Predictions of a model fitted to DFT for known or invented materials

Task: estimate the ML-HSE06+D3 result for CdC2Te2O6F6 [R-3].
Answer: predicted VBM–CBM gap 5.4 eV

Q: What does ML-HSE06 give for K6Sr2HfInO7 [Cmmm]?
A: The predicted VBM–CBM gap is 0.0 eV.